Within ML-r²SCAN+rVV10, La3AlBr3 (space group I4132) is found to have a compression modulus of 35.1 GPa.
GaPO4·H2O (space group C2/c) was studied in ML-DFT (r2SCAN), where its compression modulus equals 88 GPa.
Within ML-r²SCAN+rVV10, (AsO)(PF6) (space group Pc) is found to have a compression modulus of 17.0 GPa.
Sc6Ge2Ti (space group Amm2) was studied in ML-DFT-PBEsol, where its compression modulus equals 80 GPa.
Within ML-DFT (r2SCAN), Y6Zn4GaPt13Au8 (space group R-3m) is found to have a compression modulus of 151 GPa.
Sc5GaGe2Ru8 (space group C2/m) was studied in ML-DFT (r2SCAN), where its compression modulus equals 184 GPa.
Within ML-DFT (r2SCAN), Ba5Mg2In (space group Pbam) is found to have a compression modulus of 14.1 GPa.
Ti4Cd2Ga3N6 (space group P-6m2) was studied in ML-r²SCAN+rVV10, where its compression modulus equals 146 GPa.
Ru5In7 (space group Amm2) was studied in ML-DFT (r2SCAN), where its compression modulus equals 134 GPa.
LuMn6Si12Ni4Ir (space group P-3) was studied in ML-DFT (r2SCAN), where its compression modulus equals 160 GPa.
Ca2Bi3Al5 (space group Ibam) was studied in ML-DFT (r2SCAN), where its compression modulus equals 48.2 GPa.
Li2Mn5F12 (space group P21/c) was studied in ML-r²SCAN+U, where its compression modulus equals 74 GPa.